Estimates, from a fitted model

# ML-estimated refractive index; ML-estimated band gap [electron-volts]; ML-estimated atomic volume [Å^3]
F6IrNa2 = 1.5 2.13 13.2
CoH3O3 = 1.9 2.83 7.5
Ba2Nd0.65Fe0.35MoO6 (I4/m) = 2.2 1.01 14.6
CCrK3O7P = 1.6 3.16 14.5
GaK3MnO7P = 1.6 3.77 15.0
CoF3I4N = 2.2 2.02 29
Br3Lu = 1.9 5.25 33
CrSF7 = 1.5 3.49 14.2
FeGeO6W = 2.2 1.96 10.9
Ca0.44Nd0.0053F2.56 = 1.5 3.43 15.2
Cs3ZnPd3SCl4 (Pnma) = 1.9 2.23 29
AsCsO2 = 1.7 4.01 22
Ba2Tl2S3O12 = 1.7 5.40 15.6
Be0.0495Pb0.2805Cd0.541Sr0.129F2 = 1.6 5.99 14.3
HNaO5PRh (P-1) = 1.9 2.66 10.4
Mn2OSb2Sr2 = 3.4 0.70 25
HoNiH3SeO7 = 1.7 3.97 10.6
H4HfO9V2 = 1.9 3.06 11.5
Fe2Mg3O6 = 2.1 2.25 10.3
BaCoMn2O6 = 2.3 1.43 12.1
GdNaO8W2 (C2/c) = 2.0 4.57 12.7
Li2Zr4Bi4TeO17 = 2.3 3.38 13.8
Ca3Mg4O11Pt2 = 2.0 2.76 11.3
CdF4Ni = 1.5 5.63 12.1